Values estimated by a neural network for possibly hypothetical materials (not first-principles results):

formula & symmetry & functional & high-frequency dielectric constant ε$_{∞}$ \\
\hline
In$_{2}$Mg$_{2}$O$_{5}$ & P4/mmm & ML-hybrid DFT (HSE06) & 3.6 \\
Ti$_{2}$PoO$_{6}$ & C2/c & ML-hybrid DFT (HSE06) & 5.9 \\
GaNd$_{2}$O$_{3}$N & I4mm & ML-hybrid DFT (HSE06) & 5.2 \\
Cr$_{2}$GdLiO$_{8}$ & I-4m2 & ML-DFT (r2SCAN) & 4.0 \\